To the reader: each result here is what a machine-learned model estimates the named functional would give, not a calculation or measurement. Some random noise has been added.

ML-HSE06 pair binding energy (energy of the isolated neutral defects minus that of the neutral pair) for B substituting for Ti with interstitial B as its nearest neighbour in SrTiO3 (I4/mcm): about 5.0 eV.
Within the ML-r2SCAN+rVV10 approximation, the relaxed separation energy per unit area for an interface holding Cr at an areal density of 14.3 nm^-2 between Re(0001) and TaN-ended ε-TaN-type TaN(11-21) (remark: this method has passed no lab check, and failed one on pairs that react) takes the value 5.00 J/m².
Modelling a single vanadium interstitial next to a single Mg atom replacing Ti in rutile TiO2 (remark: all defects neutral) with ML-HSE06, one finds that the defect-pair binding energy is 5.3 eV.
The relaxed work of separation for a layer of NiAl(110) on a substrate of MgF2(100) (rutile structure) with 9.3e14 O atoms per square centimetre sandwiched between them (remark: not checked against measurements), according to ML-r2SCAN, is 0.4 J/m2.
What does ML-HSE06 give for the pair stabilization energy (energy saved by combining two neutral defects into a neutral complex) of Ru on a host lattice site with one W atom in an interstitial position as its nearest neighbour in silicon? 1.7 eV.
The ML-r2SCAN number for the interfacial dopant segregation energy of interstitial Pt where TiB (relaxed from COD 9008946) meets Si(110) (remark: an idealized interface) is -1.9 eV.
For the nearest-neighbour configuration of C substituting for Ce and a single B interstitial in fluorite CeO2, the association energy (energy released on pairing, with all species neutral) expected from ML-HSE06 is 3.98 eV.
Property: attachment energy (one extra neutral interstitial joining a neutral cluster, positive if bound); system: the complex formed when an extra O atom between lattice sites joins a vacant site bordered by two Zn in substitutional positions in Si; ML-HSE06 value: 2.3 eV.
The entry for the Pd(111)/rock salt-type CaO(110) interface with S at a coverage of 0.80 ML (remark: this method failed a lab check: a work of adhesion's change between two substrates) records the ML-r2SCAN+rVV10 work of separation as about 1.3 J/m2.
For an interstitial Cr atom at the SiGe(110) face beneath a layer of TiSi (remark: an idealized interface), the ML-r2SCAN segregation energy is -2.0 eV.
Going by ML-r2SCAN, the impurity-modified work of separation for the Ru(0001)/Nb2O5(111) (B-type pentoxide structure) junction incorporating a sheet density of 4.0e14 O atoms per cm² (remark: not checked against measurements) should be 0.3 J/m2.
The short answer is that the ML-r2SCAN segregation energy (final minus initial energy as the dopant leaves the semiconductor interior for the best interface site) for interstitial Pt sitting between the Yb3Ge5 film and the SiGe(001) surface (remark: an idealized interface) is -3.3 eV.
Result for a defect pair in Al2O3 (C2/m) with an interstitial N atom next to substitutional Y on the Al site, ML-HSE06 level, neutral-state binding energy: 0.44 eV.
Property: pairwise binding energy; system: a defect pair in La2O3 (P-3m1) with a single Ba atom replacing La next to one Mn atom in place of a host La atom (remark: all defects neutral); ML-HSE06 value: 1.4 eV.
Using ML-r2SCAN, we find that the interfacial work of separation for a layer of Ta(110) on a substrate of MoSi-ended Mo3Si(001) (A15 structure) with 1.3e15 Si atoms per square centimetre sandwiched between them (remark: not checked against measurements) is 3.07 J/m².
